Estimated by a model fitted to DFT

ML-estimated HSE06 predicts that Sn_Si + V_Si complex with charge -2 in SiC (3C) has a hopping barrier for long-range diffusion of 3.8 eV. ML-predicted HSE06 predicts that the Br_O-Ni_i complex in monoclinic HfO2 has a binding energy for E_F pinned at mid-gap of 0.04 eV.